# Neural-network predictions for materials that may not exist (not calculations)

## CaSi/diamond(111) metal-semiconductor junction
ML-r2SCAN with HSE06 band edges results
remark: this method failed a lab check
φBn: 3.9 eV

## LuBi3O6 [P21/m], (10-1) surface, from the bulk band edges
ML-r2SCAN results
ionization potential: 4.8 eV

## melt-quenched amorphous In9As15Se27S49 (at.%)
ML-r2SCAN results
remark: a learned potential made the glass
static k value: 10

## BaCrHf3SrTe10 [R-3m]
ML-r2SCAN+rVV10 results
free-carrier plasma frequency: 1.9 eV

## CdS2Zn [Cm]
ML-r2SCAN results
electronic contribution to the dielectric constant: 5.5

## BaxPb1−xSnO3 (x = 0.5)/SrSnO3 heterostructure, coherently strained to (001)-oriented BaZr0.75Sn0.25O3
an ML model of a dielectric-dependent hybrid + SOC results
remark: this method failed a lab check
valence band offset (Ba0.5Pb0.5SnO3 relative to SrSnO3): 0.5 eV

## crystalline Rh3Mg in contact with a-Al2O3
ML-r2SCAN results
remark: a learned potential made the glass
work of adhesion Wad for rigid separation: 2.1 J m-2

## (11-20)-oriented BiTe8Zr4 surface [P3m1]
ML-r2SCAN results
fluorine adsorption energy calculated with the r²SCAN functional: -2.1 eV